orthorhombic Y$_{6}$AgSe$_{4}$ [No. 63] was studied in ML-r2SCAN, where its interband contribution to ε$_{2}$ at 1.25 eV equals 20.5.